ML estimates for possibly hypothetical materials (not first-principles results)

Q: What does ML-r²SCAN+rVV10 give for P4/mmm PdHg(101) on P63/mmc Al5C3N(0001) (remark: this method failed a lab check)?
A: The work of separation W_sep is 1.03 J/m².

Task: estimate the ML-r²SCAN result for Sr2NiO4 (Pbam).
Answer: bulk modulus 112 GPa